Learned estimates of DFT results for real and hypothetical materials

ML-DFT (r2SCAN) run on Be₂Th (space group P6/mmm, No. 191), (11-21) facet finished: adsorption energy E_ads of H at the r2SCAN level = -0.96 eV
ML-DFT (r2SCAN) run on Au₂Mg₃Y₂ (space group C2/m, No. 12), (201) facet finished: adsorption energy E_ads of H at the r2SCAN level = -0.75 eV
ML-DFT (r2SCAN) run on Y2BiSb9Te9 (space group Pm), (111) surface finished: adsorption energy E_ads of H at the r2SCAN level = 0.00 eV
an ML model of the study of adsorption in HSE06 (starting from r²SCAN's structures) run on In3Ti (space group P-6m2), (0001) surface finished: HSE06-calculated sulfur adsorption energy ΔE_S = -0.95 eV
an ML model of the study of adsorption in HSE06 (starting from r²SCAN's structures) run on Zn₁₆RuLa₂ (space group R3m, No. 160), (0001) facet finished: E_ads of CH₃ (HSE06) = 0.49 eV
ML-RPBE run on Ru₄Ge (space group Cm, No. 8), (001) facet finished: ΔE_O (RPBE) = 0.44 eV
ML-RPBE run on Y3BeCrS7 (space group P63), (11-20) surface finished: ΔE_H (RPBE) = 0.31 eV
ML-RPBE run on Hf₂YP₃ (space group P-3m1, No. 164), (0001) facet finished: ΔE_H (RPBE) = -0.92 eV
ML-RPBE run on PtZnO₃ (space group Cmme, No. 67), (221) facet finished: ΔE_ads(CH₃) at the RPBE level = -0.24 eV
ML-DFT (r2SCAN) run on Bi2HfSi (space group P63/mmc), (0001) surface finished: adsorption energy E_ads of H at the r2SCAN level = 0.07 eV
an ML model of the study of adsorption in HSE06 (starting from r²SCAN's structures) run on Au₂Ca (space group P6₃/mmc, No. 194), (0001) facet finished: HSE06-calculated hydrogen adsorption energy ΔE_H = -0.06 eV
ML-DFT (r2SCAN) run on TlMn₆Te (space group C2, No. 5), (001) facet finished: adsorption energy E_ads of N at the r2SCAN level = -1.27 eV
ML-RPBE run on Mg2Co5AlB2 (space group P4/mbm), (100) surface finished: ΔE_Cl (RPBE) = -1.79 eV
an ML model of the study of adsorption in HSE06 (starting from r²SCAN's structures) run on GaSrAs (space group Pnma, No. 62), (101) facet finished: E_ads of CO (HSE06) = -0.55 eV
ML-RPBE run on RhCo₂Ge (space group Fm-3m, No. 225), (110) facet finished: ΔE_H (RPBE) = -0.47 eV
ML-DFT (r2SCAN) run on Ga₉Ir₃Ho₂ (space group Cmcm, No. 63), (111) facet finished: adsorption energy E_ads of O at the r2SCAN level = -1.24 eV
ML-RPBE run on AlPt₂Ba (space group P4/mmm, No. 123), (110) facet finished: ΔE_ads(CO) at the RPBE level = -1.21 eV
ML-DFT (r2SCAN) run on NbRhIrCu (space group F-43m), (110) surface finished: r2SCAN Ead(OH) = -1.29 eV
an ML model of the study of adsorption in HSE06 (starting from r²SCAN's structures) run on Hf₈YCaC₃N₇ (space group P2/m, No. 10), (113) facet finished: HSE06-calculated hydrogen adsorption energy ΔE_H = -0.27 eV
ML-RPBE run on BiY₄Se₂ (space group Cmcm, No. 63), (010) facet finished: ΔE_H (RPBE) = -1.01 eV
ML-RPBE run on LaSbOTe₂ (space group P4/nmm, No. 129), (101) facet finished: ΔE_H (RPBE) = 0.32 eV
ML-RPBE run on Ru₇Tc (space group Fm-3m, No. 225), (111) facet finished: ΔE_H (RPBE) = -0.51 eV
ML-DFT (r2SCAN) run on Ag7Al3 (space group C2/m), (101) surface finished: adsorption energy E_ads of H at the r2SCAN level = -0.04 eV
ML-DFT (r2SCAN) run on TaSr₂Na₃O₆ (space group Fddd, No. 70), (103) facet finished: adsorption energy E_ads of S at the r2SCAN level = -0.57 eV